# Predictions of a model fitted to DFT for known or invented materials (not first-principles results)

P63mc MgTe(10-10) on Fd-3m CoAl2O4(100)
functional: ML-r²SCAN+rVV10 with HSE06 band edges
valence band lineup (film measured from the substrate): 1.56 eV

Sb2TeSe2 (0001) (R3m) on RbH (110) (Fm-3m)
functional: ML-r²SCAN+rVV10 with HSE06 band edges
valence band lineup (film measured from the substrate): -0.06 eV

NaCl (110) (Fm-3m) on LaGaO3 (001) (Pnma)
functional: ML-r²SCAN+rVV10 with HSE06 band edges
valence band lineup (film measured from the substrate): -0.97 eV

LiH (100) (Fm-3m) on ZnSe (100) (F-43m), fit 2
functional: ML-r²SCAN+rVV10 with HSE06 band edges
valence band lineup (film measured from the substrate): -0.69 eV

CsPbBr3 (100) (Pm-3m) on SrTe (100) (Fm-3m), fit 2
functional: ML-r²SCAN+rVV10 with HSE06 band edges
valence band lineup (film measured from the substrate): -0.16 eV

P4/nmm SnO(001) on P63/mmc MoTe2(0001)
functional: ML-r²SCAN+rVV10 with HSE06 band edges
valence band lineup (film measured from the substrate): 0.66 eV

InGaO3 (10-10) (P63/mmc) on HfZrO4 (10-2) (P21) [ferroelectric hafnia (210)]
functional: ML-r²SCAN+rVV10 with HSE06 band edges
valence band lineup (film measured from the substrate): 0.00 eV

C (111) (Fd-3m) on Ta3N5 (001) (Cmcm)
functional: ML-r²SCAN+rVV10 with HSE06 band edges
valence band lineup (film measured from the substrate): 0.38 eV

P-4m2 AlInP2(001) [zincblende (100)] on P-4m2 Si3Ge(112) [diamond structure (110)]
functional: ML-r²SCAN+rVV10 with HSE06 band edges
valence band lineup (film measured from the substrate): -0.83 eV

YAlO3 (001) (Pnma) on SrMg2As2 (0001) (P-3m1)
functional: ML-r²SCAN+rVV10 with HSE06 band edges
valence band lineup (film measured from the substrate): -3.46 eV

Ia-3 Gd2O3(110) on I-42d SiO2(110)
functional: ML-r²SCAN+rVV10 with HSE06 band edges
remark: 4f levels left out
valence band lineup (film measured from the substrate): 1.69 eV

R3m InSe(0001) on Fm-3m NaF(100)
functional: ML-r²SCAN+rVV10 with HSE06 band edges
valence band lineup (film measured from the substrate): 2.96 eV

CdS (11-20) (P63mc) on Ge (100) (Fd-3m), fit 2
functional: ML-r²SCAN+rVV10 with HSE06 band edges
valence band lineup (film measured from the substrate): -1.88 eV

R-3c LaAlO3(01-12) on I41/a SrMoO4(001)
functional: ML-r²SCAN+rVV10 with HSE06 band edges
valence band lineup (film measured from the substrate): 2.28 eV

InF3 (0001) (R-3c) on WSe2 (0001) (P63/mmc)
functional: ML-r²SCAN+rVV10 with HSE06 band edges
valence band lineup (film measured from the substrate): -5.34 eV

Immm RbO(001) on R-3c LaAlO3(11-20)
functional: ML-r²SCAN+rVV10 with HSE06 band edges
valence band lineup (film measured from the substrate): 4.32 eV

AgAlTe2 (110) (I-42d) on InBO3 (10-14) (R-3c)
functional: ML-r²SCAN+rVV10 with HSE06 band edges
valence band lineup (film measured from the substrate): 3.21 eV

Ca2ZnN2 (110) (I4/mmm) on Si3N4 (11-20) (P63/m)
functional: ML-r²SCAN+rVV10 with HSE06 band edges
valence band lineup (film measured from the substrate): 0.99 eV

RbDyS2 (0001) (R-3m) on SrIn2O4 (001) (Pnma)
functional: ML-r²SCAN+rVV10 with HSE06 band edges
remark: 4f levels left out
valence band lineup (film measured from the substrate): 3.03 eV

BeS (110) (F-43m) on BaSnO3 (110) (Pm-3m), fit 2
functional: ML-r²SCAN+rVV10 with HSE06 band edges
valence band lineup (film measured from the substrate): 1.74 eV

CsBr (110) (Pm-3m) on Al2O3 (0001) (R-3c), fit 2
functional: ML-r²SCAN+rVV10 with HSE06 band edges
valence band lineup (film measured from the substrate): 0.96 eV

BiVO4 (110) (C2/c) on CuInS2 (110) (I-42d)
functional: ML-r²SCAN+rVV10 with HSE06 band edges
valence band lineup (film measured from the substrate): -1.87 eV

I4/mmm CaO2(001) on F-43m AlP(110), fit 2
functional: ML-r²SCAN+rVV10 with HSE06 band edges
valence band lineup (film measured from the substrate): -0.75 eV

Cm ScAl3N4(010) [wurtzite (11-20)] on P63/m Ba4Ta2O9(10-10)
functional: ML-r²SCAN+rVV10 with HSE06 band edges
valence band lineup (film measured from the substrate): 0.42 eV

Ca3WO6 (10-1) (P21/c) on K2S3 (110) (Cmc21), fit 2
functional: ML-r²SCAN+rVV10 with HSE06 band edges
valence band lineup (film measured from the substrate): -2.05 eV

CaSO4 (100) (Cmcm) on Y2O3 (110) (Ia-3)
functional: ML-r²SCAN+rVV10 with HSE06 band edges
valence band lineup (film measured from the substrate): -1.50 eV

FeSi (110) (P213) on GeO2 (110) (P42/mnm), fit 2
functional: ML-r²SCAN+rVV10 with HSE06 band edges
valence band lineup (film measured from the substrate): 2.62 eV

RuSb2 (110) (Pnnm) on OsAl2 (101) (I4/mmm)
functional: ML-r²SCAN+rVV10 with HSE06 band edges
valence band lineup (film measured from the substrate): -0.52 eV

P-31m Li2ZrF6(10-10) on P2/c InTaO4(010)
functional: ML-r²SCAN+rVV10 with HSE06 band edges
valence band lineup (film measured from the substrate): -3.03 eV

Bi2O2Se (103) (I4/mmm) on CaGa2As2 (10-14) (R-3m)
functional: ML-r²SCAN+rVV10 with HSE06 band edges
valence band lineup (film measured from the substrate): -2.05 eV

KN3 (112) (I4/mcm) on SiO2 (01-11) (P3221)
functional: ML-r²SCAN+rVV10 with HSE06 band edges
valence band lineup (film measured from the substrate): 2.64 eV

R-3m NaN3(01-12) on F-43m AlSb(110)
functional: ML-r²SCAN+rVV10 with HSE06 band edges
valence band lineup (film measured from the substrate): -3.04 eV